Predictions of a model fitted to DFT for known or invented materials

When Ni5CoGa6In (Pnma, #62) is calculated with ML-DFT-r2SCAN, the RMS Fermi velocity is 4.80 ×10⁵ m/s.

When Zr6Mn4FeSi3Pt (P2/m) is calculated with ML-DFT-r2SCAN, the RMS Fermi velocity is 1.96 ×10⁵ m/s.

We ran ML-DFT-r2SCAN on Al2Pt3 (P-1, #2) and found that its RMS Fermi velocity is 6.96 ×10⁵ m/s.

We ran ML-DFT-r2SCAN on Sn2La2AgIrTi2 (P-4m2, #115) and found that its RMS Fermi velocity is 2.23 ×10⁵ m/s.